The (10-1) facet of Y₄Mn₃Zn₃Te₆O₂₆ (P-1, no. 2) was studied in ML-DFT-r2SCAN, where its specific surface energy equals 0.7 J m-2.
The (10-12) surface of AuPt3Sn4 (P-3m1) was studied in ML-DFT-r2SCAN, where its specific surface energy equals 1.0 J m-2.
The (010) facet of Y₃PtSi₃ (Imm2, no. 44) was studied in ML-DFT-r2SCAN, where its specific surface energy equals 1.2 J m-2.
Within ML-DFT (LDA), the (001) facet of Mn₂RhCu₂ (I4/mmm, no. 139) is found to have a specific surface energy of 2.2 J m-2.